Provenance: each value below was estimated by a machine-learned model emulating the named method, and none was calculated or measured. Some random noise has been added.

Within surrogate r2SCAN+rVV10, the relaxed work of adhesion for the interface between Pd (001) and NbN (001) (rock salt type) containing 4.1e14 C atoms per square centimetre (remark: this method has passed no lab check, and failed one on pairs that react) comes to 2.0 J m⁻².
Based on surrogate HSE06, the neutral-interstitial binding energy for a dopant-vacancy complex of composition B2V in diamond-cubic Ge (Fd-3m) with a single Na interstitial attached is estimated at about 3.0 eV.
With exchange and correlation described by surrogate HSE06, the association energy (neutral pair from neutral constituents, positive means attraction) for a nearest-neighbor W_Ge–Mn_i pair in diamond-cubic Ge is 2.4 eV.
Within the surrogate r²SCAN approximation, the segregation energy per dopant atom for the O_i defect at an interface site in the Ni2Ga3/Si (110) stack (remark: an idealized interface) takes the value -0.5 eV.
Estimated segregation energy (energy change on moving the dopant from inside the semiconductor to its most stable interface site) for an interstitial Ni atom at an interface site in the NbGe2/Si (110) stack (remark: an idealized interface) (surrogate r²SCAN): -1.56 eV.
Property: segregation energy (dopant energy at the best interface site minus that inside the semiconductor); system: Ru at an interstitial site at the PtIn2/Si (001) interface (remark: an idealized interface); surrogate r²SCAN value: -1.77 eV.
We report the surrogate r²SCAN interfacial segregation energy for ZrW2 on Si (110) with interstitial Au at the interface (remark: an idealized interface) as about -3.24 eV.
Within the surrogate HSE06 approximation, the binding energy E_b (neutral pair from neutral constituents, > 0 is attractive) for the complex formed by a phosphorus substitutional on silicon and an yttrium substitutional on germanium in zincblende Si0.5Ge0.5 (alloy in an ordered configuration) takes the value 2.4 eV.
For the E_bind (positive = bound) for neutral defects for beryllium replacing germanium neighboring antimony replacing silicon (Be_Ge–Sb_Si) in zinc-blende Si0.5Ge0.5 (ordered alloy), the surrogate HSE06 value is 2.0 eV.
For a vacancy of Te next to interstitial Ni in ZnTe (F-43m), surrogate HSE06 gives the E_b (isolated defects minus complex) for neutral defects as 1.63 eV.
In the case of the Mo (110)-on-Ru-terminated RuSi (111) (caesium chloride type) interface carrying 1/2 ML of Cr (remark: this method has passed no lab check, and failed one on pairs that react), the work of separation after relaxation from surrogate r2SCAN+rVV10 is 4.8 J m⁻².
